Crystal  Symmetry  Case  Theory  Remark  Result
Lu₇Th₇FeCu₈S₃₀  P4₁22  (110) slab, from the bulk band edges  ML-HSE06  -  ionization energy 5.7 eV
ZrAg₂Sn  P4/mmm  neutral tin vacancy, Sn-rich  ML-r2SCAN  -  formation energy 2.1 eV
Na₃Sn₂ClF₆  R3̄c  hydrogen interstitial defect  ML-r²SCAN with HSE06 band edges  further charges may be stable  transition level above valence band (+1/0) 2.5 eV
PdCu  R3̄m  (112̄3) slab  ML-RPBE  -  adsorption energy of O by RPBE 1.2 eV
La₃HfBi₅  P6₃/mcm  -  ML-r²SCAN+rVV10  -  shear modulus 31 GPa
HfTi2N3  P63/mmc  (10-10) surface  an ML model of the study of adsorption in HSE06 (starting from r²SCAN's structures)  -  adsorption energy of S by HSE06 -2.6 eV
ScPt₃ on top of InAs(001)  -  -  ML-r2SCAN  -  interface energy 0.7 J/m²
YbPO₄  Pmmn  -  ML-r²SCAN+U and HSE06  -  static dielectric constant 10
a-Te₆₄N₁₈C₁₈ (ρ = 2.631 g/cm³)  -  -  ML-r2SCAN  a learned potential made the glass  static dielectric constant 25
KNbO₃/Pb₀.₅Ba₀.₅SnO₃ heterojunction (substrate: K₀.₅Ag₀.₅NbO₃(001))  -  -  an ML model of a dielectric-dependent hybrid + SOC  this method failed a lab check  hole barrier from the first layer into the second -0.1 eV
amorphous Al45Hf26P20Ta9 oxide  -  -  ML-r²SCAN+rVV10  a learned potential made the glass  Young's modulus 110 GPa
Pm-3m BaZrO3(100) on Ibam SiS2(010)  -  -  ML-r²SCAN+rVV10  this method failed a lab check  work of separation 0.4 J/m²
Y₂GaSe₂Br₂F₂  P1̄  -  ML-r²SCAN+rVV10  -  electron effective mass 1.2 electron masses
Li₂O  Fm3̄m  cobalt replacing lithium  ML-r²SCAN with HSE06 band edges  further charges may be stable  transition level above valence band (0/-1) 5.8 eV
MgNi₆Cu₂  Immm  neutral magnesium vacancy, Mg-rich  ML-r2SCAN  -  formation energy 2.3 eV
ZrO₂–NiTa interface, interfacial oxygen 2 nm⁻²  -  -  ML-r2SCAN  a learned potential made the glass; this method failed a lab check  effective work function 4.0 eV
Pnma Sr2Si(100) on R3c BaB2O4(11-20)  -  -  ML-r²SCAN+rVV10 with HSE06 band edges  -  valence offset (film less substrate) 5.2 eV
HfCrGe  Pnma  -  ML-HSE06  -  predicted band gap 0.0 eV
AuTl3Bi  C2/m  -  ML-r2SCAN  -  predicted band gap 0.0 eV
monolayer ZrSe2 on TiN(110)  -  -  ML-r²SCAN+rVV10  -  unrelaxed work of separation 1.5 J/m²
CsC7Sn3  Pc  -  ML-r²SCAN+rVV10  -  bulk modulus 54 GPa
Ru3Y on amorphous HfSiO4  -  -  ML-r2SCAN  a learned potential made the glass; this method failed a lab check  effective work function 3.9 eV
GeMoO₅  C2/m  calculated at 300 K  ML-r2SCAN  -  isotopically pure lattice thermal conductivity 9 W/(m K)
ZrGe₂ on top of β-Ga₂O₃(2̄01)  -  -  ML-r²SCAN with HSE06 band edges  this method failed a lab check  electron barrier -0.1 eV